# Learned estimates of DFT results for known or invented materials (not simulated directly)

monoclinic ordered LaAl2.25Ga0.75N4 (#5) was studied in ML-r2SCAN+rVV10, where its shear modulus G equals 87 GPa.
Within ML-r2SCAN+rVV10, the (001) surface of Na2HfS3 (I-42d) is found to have a valence band maximum below the vacuum level of 5.53 eV.
La2Sb on Si(110), with segregated Se was studied in ML-r²SCAN, where its interfacial energy per unit area (γ_int) equals -0.73 J/m².
Within ML-r²SCAN, crystalline Hf3MoC4 on amorphous HfO2 (remark: a learned potential made the glass; this method failed a lab check) is found to have a gate electrode EWF of 4.12 eV.